At the ML-r²SCAN level, a Re3Pd gate on ZrO2 (remark: a learned potential made the glass) shows an unrelaxed work of separation of 1.9 J/m^2. According to ML-r²SCAN, Ti4Ga6Si2S3N9 (P2/m) has a formation energy from the elements of -1.2 eV per atom. According to ML-r2SCAN with HSE06 band edges, a Cl interstitial defect in scandium orthoniobate (P2/c) (growth conditions most conducive to defect formation) (remark: further charges may be stable) has a defect formation energy at mid-gap of 5.3 eV. At the ML-r²SCAN level, Ra3WO6 (Fm-3m) (remark: without LO-TO splitting) shows a highest-frequency Γ mode without LO–TO splitting of 779 cm^-1.